Estimated by a model fitted to DFT

crystal, space group, system, theory, remark, result
α-quartz SiO2, -, nearest-neighbour configuration of B on the Si sublattice and substitutional Na on the Si site, ML-estimated HSE06, shallow levels aren't counted, -3/-4 ionization level above the VBM 5.38 eV
wurtzite ZnO, -, I_int with charge +1, surrogate r2SCAN, -, migration barrier 0.6 eV
sinoite (Si2N2O), -, complex of silver replacing a silicon atom and nitrogen in place of one oxygen atom, ML-estimated HSE06, shallow levels aren't counted, ε(-2/-3) above the valence band maximum 4.01 eV
beta-Ga2O3, C2/m, nearest-neighbour pair of Sn on the Ga sublattice and the N-on-O substitution, surrogate HSE06, -, equilibrium binding energy at the host's own trapped hole's level -2.04 eV
β-Si3N4, -, Hf_Si-Nb_Si pair, estimated HSE06, -, binding energy (positive if they attract) (between neutral defects) 0.4 eV
zinc-blende ZnS, -, F_i defect and the C-on-S substitution on neighbouring sites, surrogate HSE06, shallow levels aren't counted, "0/-1 level, VBM-referenced 1.29 eV"
"Hf0.5Zr0.5O2 in hafnia's polar orthorhombic form, with Hf and Zr in alternate (001) planes", -, C_O-F_i pair, ML-predicted HSE06, shallow levels aren't counted, (+1/0) level measured from the valence band maximum 3.29 eV
monoclinic HfO2, -, N on O's site next to interstitial Fe, ML-HSE06, shallow levels aren't counted, "+5/+3 level, VBM-referenced 0.76 eV"